Rough figures, taken from calculations and perturbed at random.

Approximate r2SCAN+rVV10 with HSE06 band edges | a vertical MoₓW₁₋ₓSe₂ (x = 0.25)/HfSe₂ heterostructure of monolayers | conduction band lineup (Mo₀.₂₅W₀.₇₅Se₂ measured from HfSe₂) | 0.81 eV
Checked the approximate r2SCAN+rVV10 with HSE06 band edges conduction band lineup (PtSeTe measured from PtSTe) for a vertical PtSeTe/PtSTe heterostructure of monolayers and got about -0.24 eV.
Approximate r2SCAN+rVV10 with HSE06 band edges predicts the conduction band lineup (PdSe₂ measured from PtSe₂) for PdSe2 on PtSe2 to be 0.17 eV.
We consider ZrS3 on GeH (remark: unreliable, as it has next to no gap), for which the approximate r2SCAN+rVV10 with HSE06 band edges conduction band lineup (ZrS₃ measured from GeH) is -1.63 eV.
For a vertical MoₓW₁₋ₓSe₂ (x = 0.5)/WTe₂ heterostructure of monolayers, approximate r2SCAN+rVV10 with HSE06 band edges gives the conduction band lineup (Mo₀.₅W₀.₅Se₂ measured from WTe₂) as 0.0 eV.
Approximate r2SCAN+rVV10 with HSE06 band edges puts the conduction band lineup (WSTe measured from MoSSe) for a vertical WSTe/MoSSe heterostructure of monolayers at 1.15 eV.
Approximate r2SCAN+rVV10 with HSE06 band edges predicts the conduction band lineup (SnSb₂Te₄ measured from SnSe₂) for SnSb2Te4 on SnSe2 (remark: unreliable, as it has next to no gap) to be about 0.3 eV.
The approximate r2SCAN+rVV10 with HSE06 band edges prediction for the conduction band lineup (GaTe measured from ZrS₃) of a vertical GaTe/ZrS₃ heterostructure of monolayers is about 0.94 eV.
According to approximate r2SCAN+rVV10 with HSE06 band edges, the conduction band lineup (GaS measured from ZrSSe) for GaS on ZrSSe equals 1.00 eV.
The approximate r2SCAN+rVV10 with HSE06 band edges number for the conduction band lineup (WSeS measured from WSSe) of WSeS on WSSe is about -1.1 eV.
The approximate r2SCAN+rVV10 with HSE06 band edges conduction band lineup (InSe measured from ZrNCl) for InSe on ZrNCl is about 0.78 eV.
If approximate r2SCAN+rVV10 with HSE06 band edges is used for a vertical HfSe₃/CdI₂ heterostructure of monolayers, the resulting conduction band lineup (HfSe₃ measured from CdI₂) is about -1.3 eV.
Question: For a vertical LaOBr/AlOCl heterostructure of monolayers, what is the conduction band lineup (LaOBr measured from AlOCl) in approximate r2SCAN+rVV10 with HSE06 band edges? Answer: about -1.24 eV.
